Approximate values from a learned model:

According to ML-r2SCAN, PtSi3 on amorphous SiO2 (remark: a learned potential made the glass) has a work of separation with slabs frozen at the interface geometry of 0.9 J/m^2.
At the ML-r2SCAN+rVV10 level, Pm-3m MgAg(100) on P-3m1 NiTe2(0001) (remark: this method failed a lab check) shows an ideal work of separation (W_sep) of 1.3 J/m^2.
At the ML-r2SCAN+D3 level, a-S58Ge24Si14As4 (remark: a learned potential made the glass) shows an energy of formation per atom of -0.4 eV per atom.
At the ML-r2SCAN level, Ba7La7Al7In37Pd2 in P4/mmm shows a bulk modulus of 49 GPa.